The reference value for the ML-estimated E_g of ZrInAsN4 is 2.29 eV.

The reference value for the ML-estimated atomic volume Ω of V$_{3}$Cd$_{2}$H$_{5}$C$_{5}$N$_{2}$O$_{12}$ (No. 33) is 11.86 Å³ per atom.

The reference value for the ML-estimated E_g of Al1 Cs1 S2 is 6.50 eV.

The reference value for the ML-estimated elastic stiffness c_12 of B1 Cl5 Ni1 is 12 gigapascals.

The reference value for the ML-estimated E_g of Al4 Cu3 Eu1 O12 is 1.97 eV.

The reference value for the ML-estimated E_g of Cu$_{1.65}$Ag$_{0.35}$ZnSnS$_{4}$ is 1.35 eV.

The reference value for the ML-estimated lattice constant of Cl1 Cu4 Ga4 Ir4 O28 Si4 (No. 87) is 9.2 angstroms.

The reference value for the ML-estimated lattice constant of Al17 Cr4 Er5 Ge6 (No. 123) is 4.15 angstroms.

The reference value for the ML-estimated Young's modulus of B2 Ni9 Pt1 is 218 GPa.

The reference value for the ML-estimated E_g of Cu1 Hg1 N4 O4 Si4 is 3.76 eV.

The reference value for the ML-estimated E_g of Cs2 I3 K1 is 6.08 eV.

The reference value for the ML-estimated bulk modulus of Ge1 Zr1 is 127 GPa.

The reference value for the ML-estimated Young's modulus of Ni6 Sn5 is 153 GPa.

The reference value for the ML-estimated formation energy of B2 Ba7 S14 Si2 is -1.8 eV/at..

The reference value for the ML-estimated E_g of Nb3 Rb1 S12 Se2 is 1.29 eV.

The reference value for the ML-estimated E_g of Ba1 Gd2 S4 is 2.90 eV.